Estimates, from a fitted model

For each compound: ML-estimated static permittivity; ML-estimated Knoop hardness [GPa]; ML-estimated band gap E_g [eV]; ML-estimated incompressibility [GPa]
Fe1.63Al0.37O3 = 18 9.9 2.3 211
AuTaO4 = 13 8.7 2.4 109
Hf0.99Nb0.01O3.23 = 14 8.2 4.0 128
Hf3Fe4O10 = 18 7.7 2.1 162
MgSiSb2 = 12 4.33 1.4 51
Ba3Er2O5H2 = 18 4.68 3.7 80
TiCoS3 = 28 3.13 0.37 64
Ba2CrFeO6 = 26 8.1 0.9 135
P-3c1 Na2TiSi3O9 = 9 7.7 4.0 78
Eu2Ti2SiO9 = 22 9.8 3.2 170
KP5O3 = 8 3.90 2.2 19.2
Sr0.4La0.6SnO3 = 20 8.9 3.7 152
orthorhombic Gd0.96Nd0.04CrO3 (Pnma) = 22 12.5 3.2 199
Ba2LaTaO6 = 40 5.9 4.5 130
Co0.85Zn0.15O = 15 5.9 2.9 175
SmTaPb2W2O12 = 44 4.74 3.4 107
CeNbTiO6 = 38 7.7 2.3 132
Sr3BaO4 = 20 4.66 4.8 87
AuI3 (gold(III) iodide) = 8 0.69 1.0 13.0
ZrCdO3 = 20 6.3 4.3 159
InPtF7 = 5.3 3.29 3.3 32.4
Sr5P4O15 = 11 4.44 7.6 83
SbAlH8 = 6.3 1.46 4.7 7.9
TlP (thallium phosphide) = 20 2.23 0.41 55
Dy4Nd3O12Tb = 20 8.1 5.0 154
K5IrBr9 = 6.2 0.66 1.3 13.4
SrSn(GeO3)3 = 9 6.2 4.6 104
Yb3ClO4 = 14 6.1 3.9 100
KTa0.48Nb0.52O3 = 573 7.2 3.2 168
CrCl2O2 = 4.5 1.07 2.2 10.7
Ba3ZnAs2O9 = 14 4.21 4.7 83
LiLa(CrO4)2 = 10 4.11 2.5 73